These calculated values have been blurred a little, so none is exact

[approximate HSE06] zircon (ZrSiO4), defect pair of substitutional La on the Zr site and substitutional N on the O site: E_b (positive = bound) for neutral pair from neutral constituents = 1.15 eV
[approximate HSE06] monoclinic ordered Hf0.5Zr0.5O2 (Pc), defect pair of substitutional La on the Hf site and substitutional W on the Hf site, chemically ordered alloy: E_b (positive = bound) for La_Hf^0 + W_Hf^+2 ⇌ (La_Hf–W_Hf)^+2 = -0.38 eV
[approximate HSE06] monoclinic ZrO2 (P21/c), Ca on Zr's site next to Y on Zr's site (remark: the host may rearrange around Ca_Zr–Y_Zr(0); the host may rearrange around Ca_Zr(0)): E_b (positive = bound) for Ca_Zr^0 + Y_Zr^0 ⇌ (Ca_Zr–Y_Zr)^0 = 1.47 eV
[approximate HSE06] monoclinic hafnium oxide (P2_1/c), defect pair of substitutional Ti on the Hf site and substitutional Y on the Hf site: E_b (positive = bound) for Ti_Hf^-2 + Y_Hf^-1 ⇌ (Ti_Hf–Y_Hf)^-3 = -0.6 eV
[approximate HSE06] 4H-SiC (P63mc), B on Si's site next to interstitial H: E_b (positive = bound) for B_Si^-1 + H_i^+1 ⇌ (B_Si–H_i)^0 = 2.14 eV
[approximate HSE06] β-gallium oxide, defect pair of substitutional Sn on the Ga site and a native O interstitial: E_b (positive = bound) for Sn_Ga^+1 + O_i^+1 ⇌ (Sn_Ga–O_i)^+2 = -0.41 eV
[approximate HSE06] zinc oxide (ZnO), defect pair of substitutional F on the O site and a missing Zn atom: E_b (positive = bound) for neutral pair from neutral constituents = 2.68 eV
[approximate HSE06] aluminum nitride (AlN), defect pair of substitutional Hf on the Al site and substitutional Sc on the Al site: E_b (positive = bound) for n-type limit, E_F = E_c = 1.05 eV
[approximate HSE06] α-alumina, defect pair of substitutional Ga on the Al site and substitutional Ge on the Al site: E_b (positive = bound) for Ga_Al^0 + Ge_Al^+1 ⇌ (Ga_Al–Ge_Al)^+1 = -0.32 eV
[approximate HSE06] gallium nitride (GaN), defect pair of substitutional Ca on the Ga site and substitutional Cd on the Ga site: E_b (positive = bound) for neutral pair from neutral constituents = -0.43 eV